Machine-learning estimates, not calculations

compound & space group & system & functional & remark & result \\
\hline
4H-SiC & - & Sn-on-Si substitution directly beside Au occupying one Si site & surrogate HSE06 & - & binding energy, neutral complex from neutral partners 0.02 eV \\
polar orthorhombic HfO2 & - & H interstitial and the Fe interstitial on neighbouring sites & ML-predicted HSE06 & shallow levels aren't counted & (+1/-1) level measured from the valence band maximum 4.01 eV \\
theta-Al2O3 & - & Li on Al's site next to N on O's site & estimated HSE06 & shallow levels aren't counted & transition level above valence band (0/-1) 2.21 eV \\
monoclinic ZrO2 & P21/c & complex of I on the O site and Sr substituting for Zr & ML-predicted HSE06 & - & E_B (neutral) 4.51 eV \\
wurtzite GaN & P63mc & Ga_i-Na_i complex & surrogate HSE06 & - & pair binding energy at total charge 0 0.32 eV \\